Rough figures, taken from calculations and perturbed at random.

According to approximate hybrid DFT (HSE06), the trap level E$_t$ − E$_v$ (0/2+) for a nearest-neighbor $\mathrm{H_{i}}$–$\mathrm{Hf_{Al}}$ pair in α-alumina equals 4.05 eV.
For reference, the approximate PBE0 trap level E$_t$ − E$_v$ (2+/3+) for a nearest-neighbor $\mathrm{N_{O}}$–$\mathrm{B_{Si}}$ pair in low quartz (silica) (remark: B_Si–N_O(+3) may not be converged; B_Si–N_O(+2) has rearranged away from the named sites; the host may rearrange around B_Si–N_O(+2); the host may rearrange around B_Si–N_O(+3)) is about 0.78 eV.
What does approximate hybrid DFT (HSE06) give for the trap level E$_t$ − E$_v$ (0/+) of a nearest-neighbor $\mathrm{Vac_{O}}$–$\mathrm{Mg_{Al}}$ pair in rhombohedral perovskite lanthanum aluminate? 3.82 eV.
For Hf on Al's site next to Y on Al's site in alpha-Al2O3 (R-3c), the approximate hybrid DFT (HSE06) trap level E$_t$ − E$_v$ (-/0) is 7.3 eV.
[approximate hybrid DFT (HSE06)] The trap level E$_t$ − E$_v$ (2-/0) for O vacancy in wurtzite BeO (P63mc) is 8.12 eV.
Next is As on N's site next to a vacancy of N in wurtzite GaN (P63mc), where approximate DFT (r2SCAN) puts the trap level E$_t$ − E$_v$ (+/3+) at -0.2 eV.
Using approximate hybrid DFT (HSE06), we find that the trap level E$_t$ − E$_v$ (0/+) for Cl on S's site next to a vacancy of S in 2H-WS2 (P63/mmc) is 0.2 eV.
In the case of a nearest-neighbor $\mathrm{Mo_{In}}$–$\mathrm{Ga_{In}}$ pair in bixbyite indium oxide (Ia$\bar{3}$, #206), the trap level E$_t$ − E$_v$ (2+/3+) from approximate PBE0 is about 1.79 eV.
For a nearest-neighbor $\mathrm{O_{i}}$–$\mathrm{N_{Si}}$ pair in diamond cubic silicon (Fd$\bar{3}$m, #227), the trap level E$_t$ − E$_v$ (-/0) expected from approximate DFT (r2SCAN) is about 0.6 eV.
Within approximate PBE0, the trap level E$_t$ − E$_v$ (4-/2-) for a nearest-neighbor $\mathrm{Si_{Hf}}$–$\mathrm{C_{O}}$ pair in o-hafnium oxide (Pca2$_1$, #29) (remark: some electrons of C_O–Si_Hf(-4) may be the host's own) comes to 5.50 eV.
With exchange and correlation described by approximate DFT (r2SCAN), the trap level E$_t$ − E$_v$ (3-/-) for a nearest-neighbor $\mathrm{P_{Si}}$–$\mathrm{Hf_{Si}}$ pair in beta-silicon nitride is 4.0 eV.
Our approximate hybrid DFT (HSE06) estimate of the trap level E$_t$ − E$_v$ (0/+) for a nearest-neighbor $\mathrm{S_{Si}}$–$\mathrm{As_{Si}}$ pair in c-silicon is about 1.1 eV.
[approximate DFT (r2SCAN)] The trap level E$_t$ − E$_v$ (0/+) for a nearest-neighbor $\mathrm{F_{i}}$–$\mathrm{Al_{Ga}}$ pair in monoclinic InGaZnO$_4$ (IGZO) (P2/m, #10, chemically ordered alloy) (remark: Al_Ga–F_i(+1) can rearrange into a lower defect; Al_Ga–F_i can rearrange into a lower defect) is about -0.3 eV.
Modelling a nearest-neighbor $\mathrm{N_{O}}$–$\mathrm{Ge_{Al}}$ pair in corundum (alumina) with approximate DFT (r2SCAN), one finds that the trap level E$_t$ − E$_v$ (+/2+) is about 0.6 eV.
For the trap level E$_t$ − E$_v$ (0/+) of a nearest-neighbor $\mathrm{Na_{i}}$–$\mathrm{C_{O}}$ pair in alpha-quartz silica (remark: C_O–Na_i(+1) is lower with its parts further apart), approximate PBE0 yields 3.69 eV.
Modelling a nearest-neighbor $\mathrm{Zn_{Ga}}$–$\mathrm{Li_{Zn}}$ pair in monoclinic InGaZnO$_4$ (IGZO) (P2/m, #10, chemically ordered alloy) with approximate hybrid DFT (HSE06), one finds that the trap level E$_t$ − E$_v$ (2-/-) is 0.9 eV.
The approximate DFT (r2SCAN) trap level E$_t$ − E$_v$ (0/+) for a nearest-neighbor $\mathrm{Vac_{Si}}$–$\mathrm{Zr_{Si}}$ pair in alpha-quartz silica (remark: a lower state of Zr_Si–v_Si(+1) may be missing; Zr_Si–v_Si can rearrange into a lower defect) is 0.3 eV.
